rhombohedral Li<sub>6</sub>CsPO<sub>6</sub> (R-3m, #166)
functional: ML-r2SCAN shifted to the HSE06 gap
limiting efficiency of a 0.5-micrometre-thick solar cell based on the direct absorption spectrum: 0.0 %

triclinic O<sub>9</sub>H<sub>11</sub>N<sub>3</sub>S<sub>2</sub> (P-1, #2)
functional: ML-r2SCAN+rVV10 shifted to the HSE06 gap
limiting efficiency of a 0.5-micrometre-thick solar cell based on the direct absorption spectrum: 0.0 %